Learned estimates of DFT results.

With ML-r²SCAN, we obtain for the U-Cu-Ir-Ru compound UCu2Ir2Ru2 [P-62m, no. 189] an E_f of -0.17 eV per atom.
With ML-HSE06, we obtain for Zn16SnHf15O48 (zinc tin hafnium oxide) [R3, no. 146] an E_f of -2.66 eV per atom.